Estimates for ideal, clean interfaces

At the ML-predicted r2SCAN+rVV10 level, Fm-3m TaN(100) on P-4m2 InGaAs2(100) [zincblende (110)] (remark: this method failed a lab check: work of separation) shows a separation work of 1.25 J/m^2. At the ML-predicted r2SCAN+rVV10 level, strontium(001) on scheelite-type barium tungstate (101) (remark: this method failed a lab check: a work of adhesion's change between two substrates) shows an ideal work of separation (W_sep) of 0.66 J/m^2.